Values estimated by a neural network for real and hypothetical materials (not simulated directly):

| crystal | space group | system | theory | remark | result |
|---|---|---|---|---|---|
| LuOBr | P21/c | - | ML-r2SCAN+rVV10 | - | isotope-pure κph at T = 300 K, averaged over directions (BTE, r2SCAN) 4 W/mK |
| Se₁₁H₁₁CdNO₅ | P1̄ | - | ML-HSE06 hybrid DFT | - | predicted band-gap energy 2.4 eV |
| ZrO₂ covered by crystalline Pt₃Nb, with 2 interfacial O atoms per nm² | - | - | ML-r2SCAN meta-GGA | a learned potential made the glass; this method failed a lab check | Φm,eff 4.7 eV |
| Sc₆AuC₄ | Cmcm | - | ML-r2SCAN meta-GGA | - | predicted band-gap energy 0.0 eV |
| InSi₈P (112̄0) | R3m | - | ML-r2SCAN meta-GGA | - | VBM depth below vacuum 5.1 eV |
| NdCoSi | P2₁3 | - | ML-r2SCAN+rVV10 | - | G 31 GPa |
| V₁₅Cr₃CoRe₃ | P6₃/mmc | - | ML-r2SCAN meta-GGA | - | B0 227 GPa |
| BaZrTeO₆ (103̄) | P2₁/c | - | ML-r2SCAN meta-GGA | - | VBM depth below vacuum 6.3 eV |
| CsRbGeO₂S | C2/m | - | ML-r2SCAN meta-GGA | - | me* 0.4 mₑ |
| La2PdGe | P4/mmm | - | ML-r2SCAN meta-GGA | - | B0 70 GPa |
| YCoAl2 | Cmcm | (130) surface | ML-r2SCAN meta-GGA | - | γ_surf 1.5 J m⁻² |
| NbV₄Ga (010) | Cmmm | - | ML-r2SCAN meta-GGA | - | γ_surf 2.1 J m⁻² |
| Bi₂NiO₆ (101̄0) | P3̄1m | - | an ML model of the study of adsorption in HSE06 (starting from r2SCAN's structures) | - | H adsorption energy (HSE06) -2.1 eV |
| Li₃Ga₃Te₄Se₂ | C2 | vacancy on the lithium sublattice | ML-HSE06 hybrid DFT | further charges may be stable | (0/-) defect level above the top of the valence band 0.3 eV |
| a-Al₀.₅Zr₀.₃₁Hf₀.₁₂Si₀.₀₇OxNy (N/(N+O) = 0.46) | - | - | ML-r2SCAN with HSE06's shift | a learned potential made the glass; this method failed a lab check | predicted optical band gap (Tauc) 3.6 eV |
| Nb₂AlC/Ge(111) Schottky contact | - | - | ML-r2SCAN with HSE06 band edges | this method failed a lab check | n-type Schottky barrier 0.5 eV |
| Pb(001) on Si3N4(10−10) (β-silicon nitride structure) | - | - | ML-r2SCAN+rVV10 with HSE06 band edges | - | n-type Schottky barrier 3.6 eV |
| Ta/AlN(0001) Schottky contact | - | - | ML-r2SCAN meta-GGA | - | interfacial energy 2.0 J m⁻² |
| monoclinic Bi₂In₄S₉(100)/cubic CuI(110) | - | - | ML-r2SCAN+rVV10 | this method failed a lab check | W_sep 0.3 J m⁻² |
| Fm-3m Cu(100) on Pa-3 MgTe2(110) | - | - | ML-r2SCAN+rVV10 with HSE06 band edges | this method failed a lab check | n-type Schottky barrier 0.8 eV |
| calcium pyrotantalate (Ca₂Ta₂O₇) | Cmcm | - | ML-HSE06 hybrid DFT | without LO-TO splitting | ω_max(Γ) 918 1/cm |
| 1L-Bi₂Te₃ supported on Fe(110) | - | - | ML-r2SCAN+rVV10 | - | work of adhesion W_adh for rigid separation 2.3 J m⁻² |
| L10 MnPt(101)/tetragonal ZrO₂(001) | - | - | ML-r2SCAN+rVV10 | this method failed a lab check | W_sep 1.5 J m⁻² |
| BaLi₂ScClO₂F₂ | P4mm | - | ML-r2SCAN meta-GGA | - | me* 1.8 mₑ |
| amorphous La₅Ni₉₂P₃ alloy | - | - | ML-r2SCAN meta-GGA | a learned potential made the glass | mass density ρm 8.7 g/cc |
| BaSrAuIn | Ima2 | - | ML-r2SCAN meta-GGA | - | ωp 2.6 eV |
| LiCuBeSnS₄ | I4̄ | copper-site silver | an ML model of the study of a defect (r2SCAN, against HSE06's band edges) | further charges may be stable | E_f(defect) at EF = (EV + EC)/2 for the most favorable chemical potentials 0.2 eV |
| V₃BiSb₄Te₂S₄ | P3̄m1 | - | ML-r2SCAN meta-GGA | - | G 18 GPa |
| amorphous Si54H46 at 2.115 g/cm³ | - | - | ML-r2SCAN meta-GGA | a learned potential made the glass | static relative permittivity 12 |
| PbHfₓSn₁₋ₓO₃ (x = 0.5)/PbHfO₃ interface, pseudomorphic on PbHfO₃(001) | - | - | an ML model of a dielectric-dependent hybrid with spin–orbit coupling | this method failed a lab check | valence band offset of PbHf₀.₅Sn₀.₅O₃ with respect to PbHfO₃ -0.2 eV |
| Cr₃Si/AlAs(001) Schottky contact | - | - | ML-r2SCAN meta-GGA | - | interfacial energy 2.2 J m⁻² |
| TiNi₂Cd₃ | Fd3̄m | neutral vacancy on the titanium sublattice, Ti-rich limit | ML-r2SCAN meta-GGA | - | formation enthalpy 2.4 eV |